Compound  Symmetry  Method  Remark  Result
two-layer PdI₂O₆  -  ML-r2SCAN+rVV10  this method failed a lab check  interfacial work of separation 0.803 J m⁻²
C2/m NbTe₂(20-1) on top of Pnma SrV₂O₆(001)  -  ML-r2SCAN+rVV10  this method failed a lab check  separation work 0.30 J m⁻²
glassy Ti₃₄Ge₂₅Se₄₁  -  ML-r2SCAN+rVV10  a learned potential made the glass  E-modulus 59 GPa
LaY₄Ga₈Bi₃O₂₄  Immm  ML-r2SCAN  -  high-frequency dielectric constant 4.77
Ca2LaSbO6  R-3  ML-r2SCAN  -  average electron effective mass 0.62 m_0
amorphous Ga55Ge42Ni3 oxide  -  ML-r2SCAN+rVV10  a learned potential made the glass  volumetric mass density 4.75 g/cm3
two-layer CoHfTe₄  -  ML-r2SCAN+rVV10  this method failed a lab check  interfacial work of separation 0.383 J m⁻²
Ca3Ge2TeSe2S6  P1  ML-r2SCAN+rVV10  -  formation enthalpy -1.18 eV per atom